Estimated by a model fitted to DFT

At the estimated r2SCAN+rVV10 level, the Ta2GaC(0001) (P6_3/mmc)/Li2O(111) (Fm-3m) interface (remark: this method failed a lab check: work of separation) shows a work of separation (WoS) of 2.1 J m⁻². At the estimated r2SCAN+rVV10 level, the PtAl(111) (P2_13)/Fe(110) (Im-3m) interface shows a work of separation (WoS) of 3.4 J m⁻². According to estimated r2SCAN+rVV10, the Ni3S2(10-11) (R32)/LaPt2(110) (Fd-3m) interface has a work of separation (WoS) of 2.1 J m⁻². According to estimated r2SCAN+rVV10, the Co(0001) (P6_3/mmc)/BaS(100) (Fm-3m) interface (remark: this method failed a lab check: work of separation) has a work of separation (WoS) of 1 J m⁻². According to estimated r2SCAN+rVV10, the BaAgP(11-20) (P6_3/mmc)/GeSe(100) (Pnma) interface has a work of separation (WoS) of 0.8 J m⁻². At the estimated r2SCAN+rVV10 level, Fd-3m LaPt2(111) on I41/amd YSi2(001) shows a work of separation (WoS) of 2.9 J m⁻². At the estimated r2SCAN+rVV10 level, the AuSn4(010) (Ccce)/SrNbO3(010) (Pnma) interface shows a work of separation (WoS) of 1.2 J m⁻². According to estimated r2SCAN+rVV10, Mo(110) on NbSi2(11−21) (C40 structure) (remark: this method has passed no lab check, and failed one on pairs that react) has an interfacial cleavage energy of 4.4 J m⁻². According to estimated r2SCAN+rVV10, the Th(100) (Fm-3m)/Ti2N(111) (P4_2/mnm) interface has a work of separation (WoS) of 2.8 J m⁻². According to estimated r2SCAN+rVV10, Fm-3m TaN(100) on Fm-3m Xe(100) (remark: this method failed a lab check: work of separation) has a work of separation (WoS) of 0.3 J m⁻². At the estimated r2SCAN+rVV10 level, the In(110) (I4/mmm)/TaTe4(100) (P4/mcc) interface shows a work of separation (WoS) of 0.7 J m⁻². At the estimated r2SCAN+rVV10 level, the Au(111) (Fm-3m)/PrMg(100) (Pm-3m) interface shows a work of separation (WoS) of 2.9 J m⁻². At the estimated r2SCAN+rVV10 level, P-3m1 Hf2N2S(01-11) on I4/mmm Ba2HfS4(001) shows a work of separation (WoS) of 0.6 J m⁻². At the estimated r2SCAN+rVV10 level, the MoSi2(101) (I4/mmm)/In4Sn3O12(001) (P-1) interface (remark: this method failed a lab check: work of separation) shows a work of separation (WoS) of 2.8 J m⁻². At the estimated r2SCAN+rVV10 level, the HfRu(100) (Pm-3m)/Ti8C5(01-15) (R-3m) interface shows a work of separation (WoS) of 4.9 J m⁻². According to estimated r2SCAN+rVV10, the MoO2(101) (P4_2/mnm)/LaCu2(0001) (P6/mmm) interface has a work of separation (WoS) of 2.7 J m⁻². At the estimated r2SCAN+rVV10 level, the TbMg(100) (Pm-3m)/NbSe3(10-1) (P2_1/m) interface shows a work of separation (WoS) of 2.9 J m⁻². At the estimated r2SCAN+rVV10 level, the NbIr3(100) (Pm-3m)/Ta2Si(101) (I4/mcm) interface shows a work of separation (WoS) of 5.4 J m⁻². At the estimated r2SCAN+rVV10 level, the Pd2Si(11-21) (P-62m)/ZrSi(001) (Cmcm) interface shows a work of separation (WoS) of 3.2 J m⁻². At the estimated r2SCAN+rVV10 level, the HfMo2(110) (Fd-3m)/MnS(100) (Fm-3m) interface (remark: this method failed a lab check: work of separation) shows a work of separation (WoS) of 2.5 J m⁻². At the estimated r2SCAN+rVV10 level, Fm-3m TiC(100) on I4/mmm In(001) shows a work of separation (WoS) of 1.2 J m⁻². According to estimated r2SCAN+rVV10, Im-3m W(100) on Cmcm LaRh(010) has a work of separation (WoS) of 3.1 J m⁻². According to estimated r2SCAN+rVV10, Ba(110) on top of CuAl2-type Ni2B(101) (remark: this method has passed no lab check, and failed one on pairs that react) has an interfacial cleavage energy of 2.5 J m⁻². According to estimated r2SCAN+rVV10, Fm-3m NbN(100) on R-3m Bi2Te2S(0001) (remark: this method failed a lab check: work of separation) has a work of separation (WoS) of 0.8 J m⁻². According to estimated r2SCAN+rVV10, the La2O2Te(103) (I4/mmm)/In6WO12(11-20) (R-3) interface has a work of separation (WoS) of 1.3 J m⁻². At the estimated r2SCAN+rVV10 level, the ZnSiN2(010) (Pna2_1)/AlGaN2(100) (Pmc2_1) [wurtzite (11-20)] interface shows a work of separation (WoS) of 4.8 J m⁻². At the estimated r2SCAN+rVV10 level, P63/mmc Zr(10-10) on I4/mcm CuAl2(211) shows a work of separation (WoS) of 3.3 J m⁻². At the estimated r2SCAN+rVV10 level, the BaZnO2(01-12) (P3_121)/Ba2PdF6(100) (Cmce) interface shows a work of separation (WoS) of 1.2 J m⁻². According to estimated r2SCAN+rVV10, the Ta5Ge3(110) (I4/mcm)/V3S(101) (I-42m) interface has a work of separation (WoS) of 4.1 J m⁻². At the estimated r2SCAN+rVV10 level, Pb(001) on top of V-terminated A15-type V3Si(001) (remark: this method has passed no lab check, and failed one on pairs that react) shows an interfacial cleavage energy of 2 J m⁻². According to estimated r2SCAN+rVV10, P-62m Pt2Ge(10-11) on Pm-3m LaPb3(110) has a work of separation (WoS) of 2.5 J m⁻². According to estimated r2SCAN+rVV10, the Nb3Te(100) (Pm-3n)/HoS(100) (Fm-3m) interface has a work of separation (WoS) of 2 J m⁻².